Machine-learning estimates, not calculations

tetragonal MoO2(101) deposited on Gd2BiO2(101)
functional: estimated r²SCAN+rVV10
work of separation: 1.95 J/m²

ScSi(111) deposited on HfN(100)
functional: estimated r²SCAN+rVV10
work of separation: 2.09 J/m²